According to ML-r2SCAN+rVV10, non-crystalline Li0.57Al0.43Ox (remark: a learned potential made the glass) has a mass density of 2.56 g/cm3.
At the ML-r2SCAN+rVV10 level, non-crystalline Al0.75Sr0.19Zr0.06Ox (remark: a learned potential made the glass) shows a mass density of 3.50 g/cm3.
At the ML-r2SCAN+rVV10 level, non-crystalline Si0.51Al0.44Ti0.05Ox (remark: a learned potential made the glass) shows a mass density of 2.61 g/cm3.
At the ML-r2SCAN+rVV10 level, non-crystalline Te0.41Ge0.29As0.22Sb0.08 (remark: a learned potential made the glass) shows a mass density of 5.39 g/cm3.
At the ML-r2SCAN+rVV10 level, non-crystalline silicon tantalum oxynitride (Si0.92Ta0.08O1.509N0.354) (remark: a learned potential made the glass) shows a mass density of 2.92 g/cm3.
At the ML-r2SCAN+rVV10 level, non-crystalline Y0.59Zr0.41Ox (remark: a learned potential made the glass) shows a mass density of 5.29 g/cm3.
According to ML-r2SCAN+rVV10, non-crystalline Si0.49Nb0.21Mg0.21Al0.09Ox (remark: a learned potential made the glass) has a mass density of 3.08 g/cm3.
According to ML-r2SCAN+rVV10, non-crystalline LaBiOx (La:Bi = 56:44) (remark: a learned potential made the glass) has a mass density of 7.06 g/cm3.